{"formula": "P-3m1 CaCd2As2(0001) on Ibam Ba2ZnAs2(010)", "xc": "ML-r2SCAN+rVV10", "remark": "this method failed a lab check", "interfacial work of separation [J/m²]": 0.87}
{"formula": "B1 NdS (100)/tetragonal InGaP2 (001) [zincblende (100)] interface", "xc": "ML-r2SCAN+rVV10", "remark": "this method failed a lab check", "interfacial work of separation [J/m²]": 1.33}